Neural-network predictions for materials that may not exist.

* Sc<sub>5</sub>C<sub>2</sub>Cl<sub>9</sub> (space group P-1): ML-HSE06 predicted energy band gap 2.17 eV
* Cr(110) on a SrSnO<sub>3</sub>(001) substrate: ML-r2SCAN+rVV10 with HSE06 band edges Schottky barrier height for electrons -0.25 eV
* Na on β-Ga2O3(100): ML-r2SCAN with HSE06 band edges (remark: this method failed a lab check) Schottky barrier height for electrons 0.03 eV
* Nb (space group Im-3m), dilute Hf solute: ML-r2SCAN E<sub>sol</sub> relative to the pure solute element 0.28 eV
* AgVO3·H2O (space group Pnma), F on O's site: ML-DD-RSH-CAM (remark: further charges may be stable) E(0/+1) - E<sub>VBM</sub> 1.77 eV
* chalcopyrite MgSnSb<sub>2</sub>, Li substituting for Mg (Li<sub>Mg</sub>): ML-DD-RSH-CAM (remark: further charges may be stable) acceptor ionization energy (-1/0) 0.00 eV
* K<sub>3</sub>Li<sub>3</sub>In<sub>2</sub>F<sub>12</sub> (space group Ia-3d): ML-r2SCAN (remark: without LO-TO splitting) highest phonon wavenumber at q = 0 (without LO–TO splitting) 594 cm-1
* Cs<sub>2</sub>NaCd<sub>2</sub>Cl<sub>7</sub> (space group I4/mmm): ML-r2SCAN+rVV10 hole eff. mass 2.02 m₀
* (20-1)-oriented Ca<sub>4</sub>Ni<sub>2</sub>Ga<sub>3</sub> surface (space group C2/m): ML-r2SCAN vacuum work function 2.64 eV
* SrZrO3 (space group C2/c), Sr migration by the vacancy mechanism, charge: 2, path: the easiest: ML-r2SCAN on a learned potential's paths activation energy for migration 2.33 eV
* glassy Ti–P–O (17.7 at.% Ti, 13.4 at.% P and 68.9 at.% O): ML-r2SCAN+rVV10 (remark: a learned potential made the glass) Young's modulus (Y) 75 GPa
* (11-21)-oriented Pr<sub>2</sub>Nd<sub>3</sub>F<sub>3</sub> surface (space group P-62m): ML-r2SCAN γ<sub>surf</sub> 0.78 J m⁻²